- C15H17Br3OS [P-1]: ML-r²SCAN+rVV10 shifted to the HSE06 gap static refractive index n(0) 1.8
- tetragonal Sr2NiAlAs2 [#115]: ML-DFT-r2SCAN dielectric loss factor ε″ at 633 nm wavelength 7
- orthorhombic Ce2NiSnGa2 [#72]: ML-DFT-r2SCAN hyperbolic bandwidth 0.00 eV
- orthorhombic BaLi3NbO5 [#17]: ML-DFT-HSE06 magnetization M 0.00 μB/atom